Calculated results with some random noise added

| formula | space group | case | functional | remark | binding energy Eb for neutral pair from neutral constituents (positive means attraction) [eV] |
|---|---|---|---|---|---|
| monoclinic HfO2 | P21/c | Si on Hf's site next to a vacancy of Hf | approximate HSE06 | the host may rearrange around Si_Hf–v_Hf(0); Si_Hf–v_Hf can rearrange into a lower defect; the host may rearrange around v_Hf(0) | 0.65 |